Machine-learning estimates, not calculations

Mo3B2(201)/TiTc(110) interface
functional: surrogate r2SCAN+rVV10
interfacial work of separation: 5.6 J/m2

YGa2(11-20)/MgTe(11-20) interface
functional: surrogate r2SCAN+rVV10
remark: this method failed a lab check: work of separation
interfacial work of separation: 0.9 J/m2

cubic TaN(100)/VTc(110) interface
functional: surrogate r2SCAN+rVV10
interfacial work of separation: 3.9 J/m2

NbRh3(110)/V3Ge(110) interface
functional: surrogate r2SCAN+rVV10
interfacial work of separation: 6.2 J/m2

Ca(111)/anti-rutile-structured Ti2N(110) interface
functional: surrogate r2SCAN+rVV10
remark: this method has passed no lab check, and failed one on pairs that react
interfacial work of separation: 1.9 J/m2

LiGa(111)/rhombohedral MoS2(0001) interface
functional: surrogate r2SCAN+rVV10
remark: this method failed a lab check: work of separation
interfacial work of separation: 0.5 J/m2

P63/mmc Ti(10-11) on Pm-3m FeCo(110)
functional: surrogate r2SCAN+rVV10
interfacial work of separation: 5 J/m2

PtIn2(111)/Ti2AlN(0001) interface
functional: surrogate r2SCAN+rVV10
interfacial work of separation: 3.1 J/m2

TmIn3(111)/TiSb2(112) interface
functional: surrogate r2SCAN+rVV10
interfacial work of separation: 1.6 J/m2

P42/nmc Nb4O5(100) on Fm-3m HgF2(110)
functional: surrogate r2SCAN+rVV10
remark: this method failed a lab check: work of separation
interfacial work of separation: 4.6 J/m2

Fd-3m LaRh2(111) on Pm-3m RbHgF3(110)
functional: surrogate r2SCAN+rVV10
remark: this method failed a lab check: work of separation
interfacial work of separation: 3.1 J/m2

NbP(001)/ScPt3(100) interface
functional: surrogate r2SCAN+rVV10
interfacial work of separation: 4.8 J/m2